## Pd8Pt4Se3S15 (space group C2/m)
ML-r2SCAN+rVV10 results
interband ε2 (3 eV): 11.4

## Cu2NiBiBr3O3 (space group P-1)
ML-r2SCAN results
elastic constant (C66): 26.6 GPa